A fitted model's guesses for materials that may not exist (not simulated directly)

ML-r2SCAN+rVV10 with HSE06 band edges run on Sc₂C(0001) on a GeSe(001) substrate (remark: this method failed a lab check) finished: electron injection barrier = 0.67 eV
ML-DFT (r2SCAN) run on AlZn₁₆ (Cmcm, #63) finished: G-modulus = 36.7 GPa
ML-DFT (r2SCAN) run on ThIr2 (Fd-3m) finished: G-modulus = 81 GPa
ML-DFT (r2SCAN) run on VFe3Ge6Au2 (Pmm2) finished: ħω_p = 2.30 eV
ML-r2SCAN+rVV10 run on amorphous arsenic-antimony-tellurium (14 at.% As, 51 at.% Sb and 35 at.% Te) (remark: a learned potential made the glass) finished: formation energy = 0.06 eV/atom
ML-r2SCAN+rVV10 with HSE06 band edges run on HfSiO₄(110) grown on CaTe(100) finished: valence-band edge of HfSiO₄ above that of CaTe = -4.71 eV
ML-DFT (r2SCAN) run on a-SiO₂/a-HfO₂ interface with In–U oxide interlayer (cation ratio 75:25) (remark: a learned potential made the glass; this method failed a lab check; the HfO2 is largely crystalline) finished: threshold voltage shift = -0.113 V
ML-r2SCAN+rVV10 on a learned potential's paths run on AgHf2S4 (Fd-3m), S migration by the interstitial mechanism, path: the easiest finished: barrier height for migration = 0.39 eV
an ML model of a dielectric-dependent hybrid+SOC run on β-(AlₓGa₁₋ₓ)₂O₃ (x = 0.375)/β-(AlₓIn₁₋ₓ)₂O₃ (x = 0.75), strained to β-Ga₂O₃ (2̄01) (remark: this method failed a lab check) finished: conduction-band edge of β-Al₁.₅In₀.₅O₃ above that of β-Al₀.₇₅Ga₁.₂₅O₃ = 0.43 eV
ML-DFT (r2SCAN) run on Ti2SnP (P63/mmc), (0001) surface finished: E_vac − EF = 4.83 eV
ML-DFT (r2SCAN) run on SrRuZn3 (Imma) finished: formation energy = -0.20 eV/atom
ML-r2SCAN+rVV10 run on bilayer AsSe2 (remark: this method failed a lab check) finished: work of separation = 0.303 J/m2
ML-r2SCAN+rVV10 run on (001)-oriented CuAsOSe surface (P2₁2₁2₁, #19) finished: ionization potential = 5.09 eV
ML-r2SCAN+rVV10 with HSE06 band edges run on Ia-3 Sc2O3(110) on Pnma BaH2(001), fit 2 finished: valence-band edge of Sc₂O₃ above that of BaH₂ = -1.41 eV
ML-r2SCAN with HSE06 band edges run on LiBeP (R3m, #160), phosphorus-on-beryllium antisite defect (remark: further charges may be stable) finished: acceptor level (-1/0) above Ev = 1.24 eV
ML-r2SCAN with hybrid band edges run on amorphous Zr₀.₆Ga₀.₄O₁.₈ on a monolayer WS₂ substrate (remark: a learned potential made the glass; this method failed a lab check) finished: conduction-band edge of Zr₀.₆Ga₀.₄O₁.₈ above that of WS₂ = 1.25 eV